| Formula | Symmetry | System | Functional | Remark | Result |
|---|---|---|---|---|---|
| V4CuSb2 (110) surface | I4/mcm | - | ML-r2SCAN | - | work function φ 4.93 eV |
| Sr2TiO4(110)/LaCuOSe(100) heterointerface | - | - | ML-r2SCAN+rVV10 with HSE06 band edges | - | VBO (Sr2TiO4 − LaCuOSe) -2.31 eV |
| Fr2NaVCl6 | Fm-3m | - | ML-r2SCAN+U+rVV10 and HSE06 | - | static dielectric constant ε_0 6.13 |
| FeRh3Ru3B3 | P63mc | - | ML-r2SCAN | - | shear elastic modulus 96 GPa |
| CsErZnTe3 | Cmcm | - | ML-r2SCAN | 4f levels left out | estimated band gap 1.81 eV |
| SiGe(110) with a CoPt(101) overlayer, fit 2 | - | - | ML-r2SCAN+rVV10 with HSE06 band edges | this method failed a lab check | n-SBH 0.74 eV |
| YZr2Sb (101) surface | P42/mmc | - | ML-r2SCAN+rVV10 | - | γ_surf 1.41 J/m² |
| Mg31AuC48 | Cm | temp. 300 K | ML-r2SCAN | - | κ_L (isotopically pure) 10.0 W m⁻¹ K⁻¹ |
| GaSb3P4O15 | P-1 | - | ML-r2SCAN+rVV10 | - | effective mass of holes 2.88 mₑ |
| HgBe2ZnS4 | I-4 | - | ML-r2SCAN+rVV10 | - | isotopically pure average lattice thermal conductivity at 300 K (r2SCAN, BTE) 5.6 W m⁻¹ K⁻¹ |
| GaN–a-Ca0.8Zr0.2O1.2 interface | - | - | ML-r2SCAN with hybrid band edges | a learned potential made the glass; this method failed a lab check | CBO (Ca0.8Zr0.2O1.2 − GaN) 1.33 eV |
| Ag2CdGeSe4 | I-42m | Al_Ge | ML-r2SCAN+rVV10 with HSE06 band edges | further charges may be stable | transition level ε(0/-) measured from the VBM 0.05 eV |
| Ag(111)/Ti-ended TiB2(0001) stack | - | - | ML-r2SCAN+rVV10 | this method failed a lab check | work of interfacial separation per unit area 3.38 J/m² |
| YMo2Si2C | P4/mmm | - | ML-r2SCAN | - | shear elastic modulus 99 GPa |
| Fe2Al5 (11-20) surface | P63/mmc | - | ML-r2SCAN | - | work function φ 4.27 eV |
| Fm-3m YB12(100) on Fd-3m MgSc2S4(100) | - | - | ML-r2SCAN+rVV10 | this method failed a lab check | interface separation energy 1.32 J/m² |
| In3AsS4 | I-42m | - | ML-HSE06 + spin-orbit coupling | - | effective mass of holes 0.93 mₑ |
| Ti5SnSi2 | I4/mcm | (001) surface | ML-r2SCAN | - | ΔE_N* (r2SCAN) -3.24 eV |
| SrMg2P2 | P-3m1 | temp. 300 K | ML-r2SCAN | - | κ_L (isotopically pure) 8.3 W m⁻¹ K⁻¹ |
| SrNdCuFeO5 | P4mm | - | ML-HSE06 | 4f levels left out | estimated band gap 2.50 eV |
| Li5CdO | I4mm | - | ML-r2SCAN | - | enthalpy of formation -0.83 eV/atom |
| Sr3Al2P4 | Pnma | - | ML-HSEsol | without LO-TO splitting | top zone-centre optical mode 442 cm-1 |
| Na12Hf2SiTe12 | I-4 | - | ML-r2SCAN | - | shear elastic modulus 5.9 GPa |
| ScPtZn | Cmcm | - | ML-PBEsol | - | resistivity ρ at 300 K 16.0 μΩ·cm |
| Ba in Al at 550 K | - | - | ML-r2SCAN | - | free energy of solute segregation to grain boundaries -2.25 eV |
| Fe2AlGe2 | P-4c2 | - | ML-r2SCAN | - | estimated band gap 0.00 eV |
| LaNiRhTe2 | P4/nmm | (Ni_Rh + Rh_Ni) defect complex, charge: 0 | ML-r2SCAN | - | energy cost of swapping two nearby atoms 0.41 eV |
| melt-quenched amorphous SiO2–Y2O3–Al2O3 (68.4 mol% SiO2, 20.4 mol% Y2O3, 11.2 mol% Al2O3) | - | - | ML-r2SCAN+rVV10 | a learned potential made the glass | density 3.42 g cm⁻³ |
| BaAu2O4(110)/InGaP2(100) [zincblende (110)] heterointerface | - | - | ML-r2SCAN+rVV10 with HSE06 band edges | - | VBO (BaAu2O4 − InGaP2) -1.28 eV |
| BiCuO3 | Pnma | - | ML-r2SCAN+U | - | effective mass of holes 2.33 mₑ |
| AgPd3Se4 | P42/m | - | ML-r2SCAN | - | ω_p 1.52 eV |
| Hf3NbN4 (111) surface | I4/mmm | - | ML-r2SCAN | - | work function φ 3.18 eV |